Rough figures, taken from calculations and perturbed at random.

Method: approximate r2SCAN; property: binding energy (> 0 is attractive) for (V_O–Hᵢ)²⁻ from V_O¹⁻ + Hᵢ¹⁻; structure: interstitial H next to an O-site vacancy in zircon (O₄SiZr); value: about 1.27 eV.
With approximate r²SCAN (Ansatz, on a learned potential's structure, grain ang: 14, mesh ang: 32), the per-defect segregation energy for a (10-11) grain boundary in Ru with interstitial O at site 2 is about -0.6 eV.
The short answer is that the approximate HSE06 (2+/1+) thermodynamic transition level below the conduction band edge for a Mg-on-Zr substitution in monoclinic O₂Zr (P2₁/c, #14) (remark: the host may rearrange around Mg_Zr(+2); the host may rearrange around Mg_Zr(+1)) is about 5.01 eV.
Q: What is the approximate HSE06 (VASP, unrelaxed) segregation energy relative to the bulk for the Ga dopant occupying Si site 1 in plane 1 of an amorphous Ti₀.₅₀Si₀.₅₀ contact to Si (1 Ti and 4 Si nearest neighbors, sample 23)? A: about -1.00 eV.
[approximate r²SCAN+rVV10 with HSE06 band edges] The hole injection barrier for a film of FeNi (001) [P4/mmm] on MoTe₂ (0001) [P6₃/mmc] (remark: this method failed a lab check: a barrier's change between two metals on one substrate) is 0.29 eV.
The per-defect segregation energy for a Σ3(112) boundary in tungsten (3-fold cell) with F segregated to interstitial site 1, Si to interstitial site 3 and S to the tight substitutional site, according to approximate r²SCAN (Ansatz, on a learned potential's structure, coarse mesh), is about -0.10 eV.
Approximate HSE06 predicts the metastable (2+/1+) thermodynamic transition level below the conduction band edge for a Zr-on-La substitution next to a N-on-O substitution in A-La₂O₃ to be about 2.93 eV.
For Al on In's site next to interstitial H in bixbyite In2O3 (Ia-3), the binding energy (> 0 is attractive) for Fermi level at the host's own trapped hole's level expected from approximate HSE06 is -0.37 eV.
Evaluating the binding energy (> 0 is attractive) for neutral defects for a N-on-O substitution next to a N-on-O substitution in monoclinic HfO₂ with approximate HSE06 gives about 1.6 eV.
If approximate HSE06 is used for phosphorus substituted for germanium or silicon at the interface of Si₀.₅Ge₀.₅ grown on Si(001) (areal density 1.69 × 10¹⁴ cm⁻²) (remark: the alloy is an ordered stand-in), the resulting E(solute at interface) − E(solute in bulk Si₀.₅Ge₀.₅) is -0.1 eV.
The approximate r2SCAN number for the per-defect segregation energy of Ru (20-21) GB with O_i (site 1) + C_i (site 3) + O_Ru (loose site) is about -1.46 eV.
Modelling the GaP/Si(001) heterojunction with Sb replacing an interfacial Si atom (areal density 1.69 × 10¹⁴ cm⁻²) with approximate HSE06, one finds that the energy at the substitutional site in the second Si atomic layer relative to the main interface site is -0.02 eV.
